# Neural-network predictions for possibly hypothetical materials (not simulated directly)

Compound	Space group	Method	Remark	Estimated band gap [eV]
CsKNb2O6	C2/c, monoclinic	ML-GW (G0W0@HSE06)	-	7.14
Ca3Mg2As2S2	P2_1/m, monoclinic	ML-HSE06+D3	-	2.00
Gd2Ta2O7Cl2	C2/m, monoclinic	ML-HSE06	-	4.73
Si2Mg3H6	Fd-3m, cubic	ML-HSE06	-	2.14
Mg8Hg8Zn15BeSe32	P-4, tetragonal	ML-HSEsol	-	1.88
Cu2ZnHfTe4	P-42m	ML-DD-r2SCANH with spin-orbit coupling	-	1.89
scheelite-type dysprosium orthovanadate	-	ML-HSE06	4f levels left out	4.31
C11H12O5S	P-1, triclinic	ML-DD-r2SCANH with spin-orbit coupling	-	5.76
CaGa2Ge2O8	C2/c, monoclinic	ML-HSE06	-	5.04
PdSiSe	Pca21	ML-HSE06	-	0.45
K16Hg8F7Br24Cl	Cm, monoclinic	ML-HSEsol	-	3.39
Y6HfO12	R-3, rhombohedral	ML-HSE06	-	0.00
phosphorus(III) fluoride	Pnma, orthorhombic	ML-HSEsol	-	7.29
Zn3Bi2Te3Pd4	P1, triclinic	ML-HSE06	-	0.00
Ga12Ni2P3Ru9	P321	ML-HSE06	-	0.00
YPtSn2Ge	I4mm, tetragonal	ML-HSE06	-	0.00